Estimated by a model fitted to DFT

An I atom occupying a N lattice site complexed with a Mo atom occupying a Si lattice site (I_N–Mo_Si) in orthorhombic disilicon dinitride oxide (Cmc21) was studied in estimated DFT-HSE06, where its pairing energy for (I_N–Mo_Si)′′ from I_N× + Mo_Si′′ (positive means attraction) equals 1.68 eV. A Cl atom occupying a Si lattice site complexed with the O interstitial (Cl_Si–O_i) in 4H-carborundum (P63mc) was studied in ML-DFT-HSE06, where its pairing energy for (Cl_Si–O_i)′ from Cl_Si′ + O_i× (positive means attraction) equals 2.63 eV. Within ML-estimated DFT-HSE06, substitutional C complexed with substitutional Se (C_Ge–Se_Ge) in germanium-I is found to have a pairing energy for (C_Ge–Se_Ge)• from C_Ge× + Se_Ge•• + e⁻ (positive means attraction) of 0.19 eV. The Cu interstitial complexed with the H interstitial (Cu_i–H_i) in alpha-aluminum(III) oxide was studied in ML-estimated DFT-HSE06, where its pairing energy for neutral pair from neutral constituents (positive means attraction) equals 4.07 eV. A Be atom occupying an Al lattice site complexed with a P atom occupying an Al lattice site (Be_Al–P_Al) in wurtzite aluminium nitride (P63mc) was studied in ML-estimated DFT-HSE06, where its pairing energy for (Be_Al–P_Al)• from Be_Al′ + P_Al•• (positive means attraction) equals 1.21 eV. A Te atom occupying an O lattice site complexed with the K interstitial (Te_O–K_i) in monoclinic hafnium(IV) oxide (P21/c) was studied in ML-predicted DFT-HSE06, where its pairing energy for (Te_O–K_i)••••• from Te_O•••• + K_i• (positive means attraction) equals -0.48 eV. Within estimated DFT-HSE06, the Co interstitial complexed with the F interstitial (Co_i–F_i) in h-boron nitride is found to have a pairing energy for n-type limit, E_F = E_c (positive means attraction) of 0.31 eV. Within ML-predicted DFT-HSE06, a Be atom occupying an In lattice site complexed with a Ga atom occupying an In lattice site (Be_In–Ga_In) in cubic diindium trioxide is found to have a pairing energy for (Be_In–Ga_In)× from Be_In× + Ga_In× (positive means attraction) of 0.12 eV. Within estimated DFT-HSE06, a C atom occupying a N lattice site complexed with a Na atom occupying a Ga lattice site (C_N–Na_Ga) in wurtzite gallium mononitride is found to have a pairing energy for neutral pair from neutral constituents (positive means attraction) of 1.19 eV. Within ML-estimated DFT-HSE06, an Ag atom occupying a Ga lattice site complexed with the Li interstitial (Ag_Ga–Li_i) in monoclinic gallium sesquioxide is found to have a pairing energy for (Ag_Ga–Li_i)′ from Ag_Ga′′ + Li_i• (positive means attraction) of 1.34 eV. Nb on Ce's site next to Si on Ce's site in ceria (CeO2) (Fm-3m) was studied in surrogate DFT-HSE06, where its pairing energy for (Nb_Ce–Si_Ce)• from Nb_Ce• + Si_Ce× (positive means attraction) equals 0.45 eV. Within ML-predicted DFT-HSE06, a Re atom occupying a Mo lattice site complexed with interstitial Mo (Re_Mo–Mo_i) in 2H-moly disulfide is found to have a pairing energy for (Re_Mo–Mo_i)• from Re_Mo× + Mo_i• (positive means attraction) of 0.77 eV. Al on La's site next to Si on La's site in hexagonal La2O3 (P-3m1) was studied in surrogate DFT-HSE06, where its pairing energy for E_F = E_v + E_g/2 (positive means attraction) equals 0.32 eV. A Si atom occupying a Zn lattice site complexed with a missing In atom (Si_Zn–v_In) in monoclinic indium gallium zinc oxide (P2/m) (chemically ordered alloy) was studied in ML-predicted DFT-HSE06, where its pairing energy for neutral pair from neutral constituents (positive means attraction) equals 4.88 eV. Within ML-DFT-HSE06, P on Si's site next to Pd on Si's site in diamond cubic Si (Fd-3m) is found to have a pairing energy for (P_Si–Pd_Si)′ from P_Si• + Pd_Si′ + e⁻ (positive means attraction) of 0.98 eV. Within ML-estimated DFT-HSE06, a Ca atom occupying a Zn lattice site complexed with a Si atom occupying a Zn lattice site (Ca_Zn–Si_Zn) in wurtzite zinc monoxide (P63mc) is found to have a pairing energy for neutral pair from neutral constituents (positive means attraction) of 0.14 eV. Within surrogate DFT-HSE06, the Fe interstitial complexed with the Na interstitial (Fe_i–Na_i) in cubic carbon (Fd-3m) is found to have a pairing energy for neutral pair from neutral constituents (positive means attraction) of 2.53 eV. Within ML-estimated DFT-HSE06, Be on Si's site next to N on O's site in ZrSiO4 (I41/amd) is found to have a pairing energy for neutral pair from neutral constituents (positive means attraction) of 2.61 eV. Ca on Sn's site next to In on Sn's site in rutile SnO2 (P42/mnm) was studied in ML-DFT-HSE06, where its pairing energy for (Ca_Sn–In_Sn)′′′ from Ca_Sn′′ + In_Sn′ (positive means attraction) equals -0.85 eV. The Be interstitial complexed with the O interstitial (Be_i–O_i) in beta-trisilicon tetranitride was studied in ML-DFT-HSE06, where its pairing energy for (Be_i–O_i)′′ from Be_i× + O_i′′ (positive means attraction) equals 0.86 eV. Within surrogate DFT-HSE06, a Be atom occupying a Hf lattice site complexed with a Sr atom occupying a Hf lattice site (Be_Hf–Sr_Hf) in monoclinic hafnium zirconate (Pc) (chemically ordered alloy) is found to have a pairing energy for (Be_Hf–Sr_Hf)′ from Be_Hf′ + Sr_Hf× (positive means attraction) of 1.87 eV. Within surrogate DFT-HSE06, Ga on Ge's site next to interstitial Co in alpha-quartz GeO2 (P3121) is found to have a pairing energy for (Ga_Ge–Co_i)× from Ga_Ge′ + Co_i• (positive means attraction) of 1.11 eV. Within estimated DFT-HSE06, Be on Y's site next to interstitial O in cubic Y2O3 (Ia-3) is found to have a pairing energy for (Be_Y–O_i)′ from Be_Y′ + O_i× (positive means attraction) of 0.59 eV. B on Ge's site next to Cd on Si's site in zinc-blende SiGe (F-43m) (an ordered alloy) was studied in estimated DFT-HSE06, where its pairing energy for (B_Ge–Cd_Si)× from B_Ge′ + Cd_Si× + h⁺ (positive means attraction) equals 0.43 eV.